Calculated results with some random noise added

ferroelectric orthorhombic HfO2, defect pair of H in an interstitial position and a N-for-O substitution by approximate HSE06 hybrid DFT => complex binding energy for EF at the CBM (positive = bound) 0.13 eV
ordered Hf0.5Zr0.5O2 (No. 7), defect pair of a N-for-O substitution and a Mg-for-Hf substitution, ordered alloy phase by approximate HSE06 hybrid DFT (remark: the host may rearrange around Mg_Hf–N_O(0)) => complex binding energy for (Mg_Hf–N_O)[0] from Mg_Hf[2-] + N_O[2+] (positive = bound) 1.4 eV
InGaZnO4 (P2/m), Li on Zn's site next to interstitial F, an ordered alloy by approximate HSE06 hybrid DFT (remark: Li_Zn–F_i can rearrange into a lower defect) => (-/2-) double acceptor level above the valence band 1.5 eV
monoclinic ZrO2, defect pair of an Y-for-Zr substitution and a Ta-for-Zr substitution by approximate HSE06 hybrid DFT => complex binding energy for EF at midgap (positive = bound) 0.18 eV